Rough figures, taken from calculations and perturbed at random

SnO, interstitial F with charge -1, tetragonal | approximate r2SCAN | migration energy (within the (0 0 1) plane) 0.36 eV
wurtzite AlN [P63mc], complex of substitutional silicon on the aluminum sublattice and a silicon atom occupying an aluminum site | approximate HSE06 | fixed-charge binding energy for Si_Al(-1) + Si_Al(+1) → Si_Al–Si_Al(0) 0.95 eV
bulk hexagonal BN, vacant N site immediately neighbouring Al on the B sublattice | approximate HSE06 | transition level above valence band (+1/0) 2.83 eV
monoclinic HfO2, Sr_Hf substitutional defect as a nearest neighbour of the O monovacancy | approximate HSE06 (remark: the host may rearrange around Sr_Hf(0)) | binding energy (positive if they attract) (between neutral defects) 6.93 eV
fluorite CaF2, lanthanum replacing a calcium atom next to a fluorine vacancy | approximate HSE06 | neutral binding energy 0.74 eV
InGaAs2, N_As–V_As pair, q = +1, ordered zinc-blende | approximate HSE06 | long-range migration barrier (along [1 0 0]) 3.02 eV
crystalline InGaZnO4, with Ga and Zn ordered in rows, interstitial O atom and one Hf atom in place of a host In atom on neighbouring sites | approximate HSE06 | thermodynamic +1/-1 level above the valence band 2.3 eV
bixbyite Y2O3, first-neighbour pair formed by N at a site normally held by O and the N_O substitutional defect | approximate HSE06 | charge transition level (+2/+1) below the conduction band minimum 2.67 eV
beta-Ga2O3, Zn on the Ga sublattice next to substitutional F on the O site | approximate HSE06 | CBM-referenced depth of ε(+1/0) 3.93 eV
Hf0.5Zr0.5O2 in hafnia's polar orthorhombic form, with Hf and Zr in alternate (001) planes, substitutional N on the O site as a nearest neighbour of one Al atom in place of a host Zr atom | approximate HSE06 | thermodynamic charge transition level (+1/-1) from the valence band 2.83 eV
α-Al2O3, carbon substituting for aluminum next to a missing oxygen atom | approximate HSE06 (remark: C_Al–v_O(-2) can rearrange into a lower defect; C_Al–v_O can rearrange into a lower defect; the host may rearrange around C_Al(-2)) | defect-pair binding energy for C_Al(-2) + v_O(0) → C_Al–v_O(-2) 1.74 eV
silicon, Sb on Si's site next to Sn on Si's site | approximate HSE06 | reaction energy gain for Sb_Si(+1) + Sn_Si(0) → Sb_Si–Sn_Si(+1) -0.1 eV
monoclinic ZrO2, chlorine in place of one oxygen atom paired with yttrium replacing a zirconium atom | approximate HSE06 (remark: the host may rearrange around Cl_O–Y_Zr(+2)) | thermodynamic +4/+2 level above the valence band -0.08 eV
bixbyite In2O3, one N atom in place of a host O atom with one H atom in an interstitial position as its nearest neighbour | approximate HSE06 | defect-pair binding energy for N_O(+2) + H_i(+1) → N_O–H_i(+3) -0.87 eV
wurtzite ZnO [P63mc], S occupying one O site directly beside the N-on-O substitution | approximate HSE06 (remark: N_O–S_O can rearrange into a lower defect) | position of the +3/+2 level above the VBM -0.1 eV
4H-SiC, interstitial H atom paired with the Ti-on-Si substitution at nearest-neighbour distance | approximate HSE06 | ε(+1/-1) above the valence band maximum 1.44 eV
Si2N2O [Cmc21], F substituting for O paired with a H interstitial | approximate HSE06 | defect-pair binding energy for F_O(-1) + H_i(-1) → F_O–H_i(-2) -0.08 eV
rock-salt MgO, N at a site normally held by O directly beside a single F atom replacing O | approximate HSE06 (remark: F_O–N_O(+4) may not be converged) | binding energy (positive if they attract) (F_O(+1) + N_O(+3) → F_O–N_O(+4)) -0.7 eV
α-quartz SiO2, O vacancy | approximate HSE06 (remark: at or just beyond a band edge in HSE06) | ε(-1/-2) referenced to the valence band edge 8.03 eV
tetragonal SrTiO3, Na on the Sr site paired with Sc on the Ti site | approximate HSE06 (remark: sensitive to the host's soft mode; the perfect host can distort, which the reference lacks) | binding energy of the -2 complex 0.05 eV
Ge-I, As occupying one Ge site directly beside the Bi_Ge substitutional defect | approximate HSE06 | binding energy (positive if they attract) (As_Ge(+1) + Bi_Ge(+1) + 2 e⁻ → As_Ge–Bi_Ge(0)) 0.74 eV
zinc-blende GaAs, complex of Zn substituting for Ga and a vacant Ga site at nearest-neighbour separation | approximate HSE06 (remark: Zn_Ga–v_Ga can rearrange into a lower defect; v_Ga can rearrange into a lower defect) | energy released by the reaction Zn_Ga(-1) + v_Ga(-2) → Zn_Ga–v_Ga(-3) -0.14 eV
quartz-type GeO2, Si_Ge-V_O pair | approximate HSE06 (remark: Si_Ge–v_O(+2) may not be converged) | binding energy when E_F lies at the host's own trapped hole's level 0.11 eV
YF3 [Pnma], interstitial Zr diffusion, orthorhombic, charge +2, unpaired electrons: 2 | approximate r2SCAN (remark: If the spin changes on the way, to 0 unpaired electrons, the barrier in r2SCAN could be as low as 1.15 eV, or lower if opposite spins part; If the spin changes on the way, to 0 unpaired electrons, the barrier in HSE06 could be as low as 1.09 eV, or lower if opposite spins part) | migration enthalpy (along [0 1 0]) 1.46 eV
ZnTe, Cl on interstitial sites [+1], zinc-blende | approximate r2SCAN (remark: The final single points moved r2SCAN's barrier by -0.15 eV, so it depends on the k-points, or on which electronic state a run finds) | migration energy (in all three dimensions) 1.12 eV
BAs [F-43m], Sn on the B site paired with a B vacancy in charge state -2, zinc-blende | approximate r2SCAN (remark: The r2SCAN search in 216 sites also met a path whose top is at only about 3.6 eV) | energy barrier for diffusion (excluding formation) (in all three dimensions) 3.57 eV
cuprite (Cu2O), N replacing an O atom beside Cl replacing an O atom | approximate HSE06 (remark: Cl_O–N_O can rearrange into a lower defect) | binding energy for E_F pinned at the valence band's top 0.67 eV
zinc-blende AlAs, empty As lattice site paired with a single Si atom replacing Al at nearest-neighbour distance | approximate HSE06 (remark: Si_Al–v_As can rearrange into a lower defect) | neutral complex dissociation energy 1.62 eV
bulk 2H-WS2, vacancy left by a missing S atom immediately neighbouring the W vacancy | approximate HSE06 (remark: a lower state of v_S–v_W(-1) may be missing) | transition level for -1/-2 relative to the VBM 1.19 eV
bulk 2H-MoS2, C_S-Ti_Mo pair | approximate HSE06 | E(-1/-2) − E_VBM 1.1 eV
hexagonal La2O3 [P-3m1], F substituting for O with N occupying one O site as its nearest neighbour | approximate HSE06 (remark: F_O–N_O(+2) has rearranged away from the named sites; the host may rearrange around F_O–N_O(+2); F_O–N_O(+1) is lower with its parts further apart) | +2/+1 thermodynamic level below the CBM 3.48 eV
bulk 2H-WSe2, N on the Se site | approximate HSE06 (remark: at or just beyond a band edge in HSE06) | +1/0 level, VBM-referenced -0.43 eV